Machine-learning estimates for possibly hypothetical materials (not simulated directly).

When U6Ga2Fe4CoPt8 in R-3m is calculated with ML-DFT (r2SCAN), the ΔHf is -0.60 eV per atom.

When B2O3(TeO3)2 in P21/c is calculated with ML-DFT (r2SCAN), the CBM effective mass is 1.03 mₑ.

We ran ML-DFT (r2SCAN) on LaB6 on Si(001), with segregated S and found that its interfacial energy is 1.20 J/m2.

When KN3(112) grown on ZnSe(110) is calculated with ML-r2SCAN+rVV10 (remark: this method failed a lab check), the work of separation is 0.49 J/m2.

We ran ML-r2SCAN+rVV10 with HSE06 band edges on CaO(100) with a ZrB12(100) overlayer (remark: this method failed a lab check) and found that its Ec − EF at the interface is 1.43 eV.

When Ca0.5Pb0.5SnO3/K0.5Na0.5SbO3 on La0.5Bi0.5In0.5Lu0.5O3(001) is calculated with an ML model of a dielectric-dependent hybrid + spin-orbit coupling (remark: this method failed a lab check), the hole barrier from Ca0.5Pb0.5SnO3 into K0.5Na0.5SbO3 is 0.89 eV.

When In0.625Al0.375P/In0.375Ga0.625As on InP(001) is calculated with ML-HSE06 + spin-orbit coupling (remark: this method failed a lab check), the hole barrier from In0.625Al0.375P into In0.375Ga0.625As is -0.54 eV.

We ran ML-DFT (r2SCAN) on La2Mg3Y in R-3m and found that its bulk modulus B0 is 36.0 GPa.

When Ru(0001)/KTaO3(110) (cubic perovskite type) is calculated with ML-r2SCAN+rVV10 with HSE06 band edges, the Ec − EF at the interface is -0.07 eV.

We ran ML-DFT (r2SCAN) on glassy GeSeS (atomic ratio Ge:Se:S = 22:38:40) (remark: a learned potential made the glass) and found that its static k value is 6.29.

We ran ML-DFT (r2SCAN) on ordered ScHf0.25Zr0.75 in Pmn2_1, #31 and found that its bulk modulus B0 is 74 GPa.

We ran ML-r2SCAN+rVV10 on Mg2ZnAsN in P2_1/m, #11 and found that its bulk modulus B0 is 86 GPa.